ML estimates for real and hypothetical materials (not first-principles results)

We ran ML-r2SCAN meta-GGA on amorphous Al-Ta-O-N (cation ratio Al:Ta = 58:42, N/(N+O) = 0.37) (remark: a learned potential made the glass) and found that its estimated bandgap with tail states is 2.66 eV. We ran ML-r²SCAN+rVV10 on monolayer TiS$_{3}$ supported on Al (100) and found that its unrelaxed work of adhesion is 2.41 J/m^2. We ran ML-r²SCAN+rVV10 on bilayer VRuTe$_{4}$ (remark: this method failed a lab check) and found that its interfacial work of separation is 0.383 J/m^2. When Mn2Zr3S8 in C2/m is calculated with ML-r²SCAN+rVV10 (remark: without LO-TO splitting), the ω$_{max}$(Γ) is 356 cm^-1. We ran ML-r²SCAN+rVV10 on a neutral Cr vacancy in Cr3Te4 in C2/m (Cr-rich) and found that its E$_{form}$ is 0.79 eV. When La$_{11}$Zn$_{7}$AsRh$_{3}$C$_{14}$ in F222, orthorhombic is calculated with ML-r2SCAN meta-GGA, the estimated bandgap is 0.00 eV. When Fe–Co–Zr–P glass (62 at.% Fe, 18 at.% Co, 6 at.% Zr and 14 at.% P) is calculated with ML-r2SCAN meta-GGA (remark: a learned potential made the glass; the modulus is about 15% above a fully relaxed glass's), the modulus of elasticity is 145 GPa. We ran ML-r2SCAN meta-GGA on intermetallic Sc$_{4}$Rh$_{3}$Mg(101) surface in P4/mmm, tetragonal and found that its electron work function is 3.34 eV. We ran ML-r²SCAN+rVV10 with HSE06 band edges on a H$_{i}$ center in potassium aluminum arsenide (K$_{3}$AlAs$_{2}$) in P$\bar{1}$, triclinic (in the growth limit that most favours this defect) (remark: further charges may be stable) and found that its energy of defect formation with the Fermi level at the gap centre is 0.78 eV. When a neutral Al vacancy in Hf2ZrAl2 in P4/mbm (Al-rich) is calculated with ML-r2SCAN meta-GGA, the E$_{form}$ is 2.99 eV. When amorphous Al$_{0.72}$Si$_{0.19}$Zr$_{0.05}$Hf$_{0.04}$O$_{x}$ is calculated with ML-r²SCAN with HSE06's shift (remark: a learned potential made the glass; this method failed a lab check), the estimated optical gap E$_{opt}$ from Tauc extrapolation is 5.84 eV. We ran ML-r²SCAN+U on chromium tin oxide (Cr$_{2}$SnO$_{5}$) in C2/c, monoclinic (for T = 300 K) and found that its κ$_{lat}$ without phonon-isotope scattering is 20.9 W/mK. When amorphous La$_{0.46}$Sn$_{0.32}$Ca$_{0.22}$O$_{x}$ is calculated with ML-r²SCAN+rVV10 (remark: a learned potential made the glass), the material density is 5.71 g cm⁻³. We ran ML-r2SCAN meta-GGA on cesium selenide (CsSe$_{4}$) in P2$_{1}$/c, monoclinic and found that its static dielectric constant ε$_{0}$ is 9.4. When intermetallic Sr$_{3}$MgPt$_{3}$(001) surface in Cmcm, orthorhombic is calculated with ML-r2SCAN meta-GGA, the γ$_{surf}$ is 0.75 J/m^2. When a Rb$_{Au}$ center in rubidium gold sulfide (RbAuS) in Pnma, orthorhombic is calculated with ML-r²SCAN+rVV10 with HSE06 band edges (remark: further charges may be stable), the (+/0) CTL above the VBM is 0.29 eV.